Machine-learning estimates, not calculations

According to ML-HSE06, the nearest-neighbour configuration of substitutional Al on the Hf site and N at an interstitial site in monoclinic HfO2 (remark: shallow levels aren't counted) has a +1/0 level, VBM-referenced of 2.59 eV.

According to surrogate HSE06, Ca substituting for Ga paired with Ga substituting for N in wurtzite GaN (P63mc) (remark: shallow levels aren't counted) has a +4/+3 ionization level above the VBM of 0.47 eV.

At the ML-predicted HSE06 level, the N_O-P_In complex in bixbyite In2O3 (Ia-3) (remark: shallow levels aren't counted) shows a +6/+5 ionization level above the VBM of 0.19 eV.

At the surrogate HSE06 level, the F_i defect directly beside the Nb-on-Si substitution in 4H-SiC (remark: shallow levels aren't counted) shows a (+2/0) level measured from the valence band maximum of 0.68 eV.

According to ML-predicted HSE06, a S_O substitution beside a Be_Zn substitution in wurtzite ZnO (remark: shallow levels aren't counted) has a +4/+2 charge-state transition energy above the VBM of 0.16 eV.

At the estimated HSE06 level, a vanadium interstitial defect next to Sn substituting for Al in alpha-aluminium oxide (R-3c, #167) (remark: shallow levels aren't counted) shows a transition level above valence band (+1/0) of 5.14 eV.

According to estimated HSE06, a vacant O site adjacent to the La-on-Ga substitution in β-Ga2O3 (C2/m) (remark: shallow levels aren't counted) has a ε(+2/0) referenced to the valence band edge of 3.02 eV.

According to surrogate HSE06, Na substituting for Si paired with Sc substituting for Si in α-quartz SiO2 (P3221) (remark: shallow levels aren't counted) has a location of ε(+1/0) above the valence band edge of 1.43 eV.

According to ML-predicted HSE06, the first-neighbour pair formed by In occupying one C site and one Cl atom in an interstitial position in C (Fd-3m) (remark: shallow levels aren't counted) has a transition level above valence band (0/-1) of 4.16 eV.

According to ML-estimated HSE06, Sc on Zr's site next to interstitial Mn in Hf0.5Zr0.5O2 in hafnia's polar orthorhombic form, with Hf and Zr in alternate (001) planes (remark: shallow levels aren't counted) has a transition level for -2/-3 relative to the VBM of 5.52 eV.

According to ML-estimated HSE06, As at a site normally held by O as a nearest neighbour of an extra Fe atom between lattice sites in baddeleyite (ZrO2) (remark: shallow levels aren't counted) has a thermodynamic charge transition level (+1/0) from the valence band of 2.77 eV.

According to surrogate HSE06, the first-neighbour pair formed by interstitial K and Mn at an interstitial site in rutile GeO2 (P42/mnm) (remark: shallow levels aren't counted) has a +1/0 thermodynamic level (from VBM) of 3.72 eV.